Machine-learning estimates, not calculations

| compound | theory | remark | result |
|---|---|---|---|
| Fm-3m Cu(111) on R-3m NaTmS2(10-14) | estimated r2SCAN+rVV10 | this method failed a lab check: work of separation | work of interfacial separation 1.18 J/m^2 |
| film of LuMg(111) on cubic CdSe(111)A | estimated r2SCAN+rVV10 | this method failed a lab check: work of separation | work of interfacial separation 2.25 J/m^2 |
| film of Ru(0001) on KTbS2(10-14) | estimated r2SCAN+rVV10 | this method failed a lab check: work of separation | work of interfacial separation 1.67 J/m^2 |
| film of TiH2(101) on LiI(100) | estimated r2SCAN+rVV10 | this method failed a lab check: work of separation | work of interfacial separation 0.29 J/m^2 |
| film of TiAlN2(001) [rock salt (100)] on TaB(010) | estimated r2SCAN+rVV10 | - | work of interfacial separation 3.48 J/m^2 |
| film of Fe4N(111) on TiSe2(0001) | estimated r2SCAN+rVV10 | - | work of interfacial separation 1.8 J/m^2 |
| CuPd(110) on Sr-terminated SrHfO3(101) | estimated r2SCAN+rVV10 | this method failed a lab check: a work of adhesion's change between two substrates | work of separation (WoS) 1.43 J/m^2 |
| film of ZnAl2S4(110) on Sr2SnS4(010) | estimated r2SCAN+rVV10 | - | work of interfacial separation 0.65 J/m^2 |